According to ML-r2SCAN+rVV10 with HSE06 band edges, P incorporated on the Si sublattice in Se2Si (space group Ibam, No. 72) (remark: further charges may be stable) has a (0/−) level relative to the valence band maximum of 1.67 eV.
At the ML-HSE06 hybrid DFT level, a Cl vacancy in BCl2NaO3Zn2 (space group R32, No. 155) (remark: further charges may be stable) shows a (0/−) level relative to the valence band maximum of 4.70 eV.
According to ML-DD-RSH-CAM, Li incorporated on the Hg sublattice in Ga4HgSb4Te (space group R3m, No. 160) (remark: further charges may be stable) has a (0/−) level relative to the valence band maximum of 0.00 eV.
At the ML-HSE06 hybrid DFT level, a native O interstitial in BaIn2O4 (space group C2/m, No. 12) (remark: further charges may be stable) shows a (0/−) level relative to the valence band maximum of 2.18 eV.
According to ML-r2SCAN+rVV10 with HSE06 band edges, W on Ta's site in Ag3TaS4 (space group P-43m) (remark: further charges may be stable) has a (0/−) level relative to the valence band maximum of 2.44 eV.
According to ML-r2SCAN+rVV10 with HSE06 band edges, C incorporated on the Zn sublattice in SeTe2Zn3 (space group Cc, No. 9) (remark: further charges may be stable) has a (0/−) level relative to the valence band maximum of 1.46 eV.
According to ML-HSE06 hybrid DFT, N incorporated on the O sublattice in CaO6V2 (space group C2/m, No. 12) (remark: further charges may be stable) has a (0/−) level relative to the valence band maximum of 2.32 eV.
At the ML-HSE06 hybrid DFT level, Zr on In's site in In2TiO5 (space group Pnma) (remark: further charges may be stable) shows a (0/−) level relative to the valence band maximum of 3.95 eV.
At the ML-r2SCAN with HSE06 band edges level, a native O interstitial in C5H9O4PS (space group Pna21, No. 33) (remark: further charges may be stable) shows a (0/−) level relative to the valence band maximum of 3.29 eV.
At the ML-HSE06 hybrid DFT level, C incorporated on the N sublattice in rock-salt AlN (remark: further charges may be stable) shows a (0/−) level relative to the valence band maximum of 0.81 eV.
At the ML-HSE06 hybrid DFT level, As incorporated on the S sublattice in GePdS3 (space group C2/m, No. 12) (remark: further charges may be stable) shows a (0/−) level relative to the valence band maximum of 1.18 eV.
At the ML-HSE06 hybrid DFT level, an O vacancy in GeO10Ti4 (space group I41/a, No. 88) (remark: further charges may be stable) shows a (0/−) level relative to the valence band maximum of 3.60 eV.